Neural-network predictions for materials that may not exist (not simulated directly):

When a cubic TiC(100) contact on palmierite-type Ba3V2O8(0001) is calculated with ML-r2SCAN+rVV10 with HSE06 band edges (remark: this method failed a lab check), the ΦBn is 1.9 eV.
We ran ML-r2SCAN+rVV10 with HSE06 band edges on Fm-3m Au(111) on Fm-3m NaBr(100), fit 2 (remark: this method failed a lab check) and found that its ΦBn is 2.9 eV.
We ran ML-r2SCAN+rVV10 with HSE06 band edges on a face-centered cubic Rh(111) contact on orthorhombic AgCu2PS4(010) (remark: this method failed a lab check) and found that its ΦBn is 1.6 eV.
When a rutile-type RuO2(100) contact on SiC(110) [F-43m] is calculated with ML-r2SCAN+rVV10 with HSE06 band edges (remark: this method failed a lab check), the ΦBn is 1.1 eV.
We ran ML-r2SCAN+rVV10 with HSE06 band edges on a MgCu2-type ZrW2(111) contact on trigonal ZrS2(0001) (remark: this method failed a lab check) and found that its ΦBn is 0.2 eV.
We ran ML-r2SCAN+rVV10 with HSE06 band edges on a tetragonal V8N(110) contact on tetragonal Cu2CdSnS4(001) (remark: this method failed a lab check) and found that its ΦBn is 0.4 eV.
We ran ML-r2SCAN+rVV10 with HSE06 band edges on a tetragonal Hf5Te4(110) contact on hexagonal BN(0001) (remark: this method failed a lab check) and found that its ΦBn is 2.0 eV.
We ran ML-r2SCAN+rVV10 with HSE06 band edges on a rutile-type RuO2(101) contact on SiC(110) [F-43m] (remark: this method failed a lab check) and found that its ΦBn is 1.0 eV.